Estimates for ideal, clean interfaces

Formula, Functional, Remark, Result
tetragonal Ta₂B (001) on cubic Mg₂Sn (111), ML-r²SCAN+rVV10, this method failed a lab check: work of separation, separation work 1.81 J/m2
rock-salt PaAs (100) on SiO₂ (001) (P4₁2₁2), ML-r²SCAN+rVV10, this method failed a lab check: work of separation, separation work 1.79 J/m2
Nb (110) in contact with Zr-terminated ZrB₂ (0001) (aluminium diboride structure), ML-r²SCAN+rVV10, "this method has passed no lab check, and failed one on pairs that react", ideal work of separation (W_sep) 4.31 J/m2
C49 ZrSi₂ (021) on fluorite-type NiSi₂ (110), ML-r²SCAN+rVV10, -, separation work 2.18 J/m2
cubic RbBr (110) on orthorhombic HfGeTe₄ (010), ML-r²SCAN+rVV10, -, separation work 0.18 J/m2
Mo (110) in contact with ZrO₂ (1̄11) (baddeleyite structure), ML-r²SCAN+rVV10, this method failed a lab check: a work of adhesion's change between two substrates, ideal work of separation (W_sep) 1.82 J/m2
MAX-phase Ti₂AlN (0001) on cubic TiIr₃ (110), ML-r²SCAN+rVV10, -, separation work 5.97 J/m2
rhombohedral RbTbSe₂ (101̄1) on hexagonal ZnO (101̄0), ML-r²SCAN+rVV10, -, separation work 0.59 J/m2
α-Th (110) on delafossite PtCoO₂ (0001), ML-r²SCAN+rVV10, -, separation work 5.71 J/m2
fcc Rh (100) on bcc K (110), ML-r²SCAN+rVV10, -, separation work 1.34 J/m2
α-MoB (001) on hexagonal ZrNi₃ (101̄0), ML-r²SCAN+rVV10, -, separation work 5.07 J/m2
Immm V3B4(110) on Fm-3m CaS(100), ML-r²SCAN+rVV10, this method failed a lab check: work of separation, separation work 1.21 J/m2
tetragonal CoGa₃ (001) on CsCl-type TbZn (111), ML-r²SCAN+rVV10, -, separation work 2.95 J/m2
α2-Ti₃Al (0001) on antifluorite Na₂Te (110), ML-r²SCAN+rVV10, this method failed a lab check: work of separation, separation work 1.14 J/m2
cubic Ti₂C (111) on hexagonal GaN (101̄0), ML-r²SCAN+rVV10, this method failed a lab check: work of separation, separation work 4.08 J/m2
NaCl-type HoS (100) on monoclinic TaAs₂ (201̄), ML-r²SCAN+rVV10, -, separation work 1.46 J/m2
Pbcn W2C(111) on Pbam Ti9Se2(010), ML-r²SCAN+rVV10, -, separation work 3.87 J/m2
orthorhombic Mo₂C (111) on hexagonal Zn (0001), ML-r²SCAN+rVV10, -, separation work 2.88 J/m2
orthorhombic Y₄C₅ (010) on hexagonal ZnS (101̄0), ML-r²SCAN+rVV10, this method failed a lab check: work of separation, separation work 1.76 J/m2
β-PbF₂ (110) on trigonal BaMg₂Bi₂ (0001), ML-r²SCAN+rVV10, -, separation work 0.95 J/m2
Fm-3m La(111) on R32 Ni3S2(21-31), ML-r²SCAN+rVV10, -, separation work 2.94 J/m2
cubic ZnAl₂O₄ (110) on cubic GaP (110), ML-r²SCAN+rVV10, -, separation work 1.21 J/m2
trigonal Sm₂O₂S (0001) on 1:2 ordered perovskite Ba₃MgNb₂O₉ (0001), ML-r²SCAN+rVV10, -, separation work 1.09 J/m2
hexagonal Sc₅Si₃ (0001) on wurtz-stannite Cu₂CdSiSe₄ (010), ML-r²SCAN+rVV10, this method failed a lab check: work of separation, separation work 2.13 J/m2
face-centered cubic Ag (100) on pyrochlore Gd₂Ti₂O₇ (100), ML-r²SCAN+rVV10, this method failed a lab check: work of separation, separation work 0.51 J/m2
cubic NiMnSb (110) on orthorhombic PbZrO₃ (100), ML-r²SCAN+rVV10, this method failed a lab check: work of separation, separation work 1.06 J/m2
cubic ScS (100) on brownmillerite-type Ca₂Al₂O₅ (110), ML-r²SCAN+rVV10, this method failed a lab check: work of separation, separation work 0.9 J/m2
I-42d ZnSnAs2(110) on F-43m AlAs(110), ML-r²SCAN+rVV10, -, separation work 1.74 J/m2
monoclinic Pt₆Si₅ (001) on cubic Ti₂C (100), ML-r²SCAN+rVV10, -, separation work 3.49 J/m2
monoclinic Nb₆C₅ (111̄) on trigonal MgO₂H₂ (0001), ML-r²SCAN+rVV10, this method failed a lab check: work of separation, separation work 1.04 J/m2
α-V₃S (110) on rhombohedral KPrO₂ (0001), ML-r²SCAN+rVV10, this method failed a lab check: work of separation, separation work 0.54 J/m2
P63/mcm Nb5N6(0001) on Pnma BaCO3(100), ML-r²SCAN+rVV10, this method failed a lab check: work of separation, separation work 1.5 J/m2